ML estimates (not first-principles results):

We ran ML-r2SCAN on Nd3Ta15SiN12 [Cc, monoclinic] and found that its elastic constant (C66) is 142.3 GPa. We ran ML-r2SCAN+rVV10 on CaN2F4 [P-1, triclinic] and found that its elastic constant (C66) is 14.6 GPa.